Surrogate-model predictions

niobium (110) with a Hf₃Al₃C₅ (0001) overlayer by ML-estimated r2SCAN+rVV10 → W_sep 3.37 J m⁻²
Pm-3n Nb3Pt(110) on Pnma Ca2Ge(011) by ML-estimated r2SCAN+rVV10 (remark: this method failed a lab check: work of separation) → W_sep 2.51 J m⁻²